Values estimated by a neural network (not calculations).

formula  symmetry  system  theory  remark  result
a-As52Te48 (at.%)  -  -  ML-r2SCAN+rVV10  a learned potential made the glass  elastic modulus (E) 20.3 GPa
Bi2P4O13  C2/c  -  ML-r2SCAN0  -  static dielectric constant κ 11.9
Ba2ZnMoO6  I4/m  (100) surface, from the bulk band edges  ML-DFT (r2SCAN)  -  valence band maximum below the vacuum level 6.22 eV
Cu2MnSnO4  I-42m  -  ML-DFT (r2SCAN)  without LO-TO splitting  top zone-centre optical mode 626 1/cm
Y3ScP4  P2/c  (100) surface  ML-DFT (r2SCAN)  -  electron work function 4.17 eV
In14SnBi  Amm2  -  ML-DFT (r2SCAN)  -  unscreened plasma frequency 6.17 eV
Zr  P6/mmm  isolated Ba impurity  ML-DFT (r2SCAN)  -  solution energy referenced to the solute's elemental chemical potential 2.39 eV
YZr3CuPd  I4/mmm  -  ML-DFT (r2SCAN)  -  predicted E_gap 0.00 eV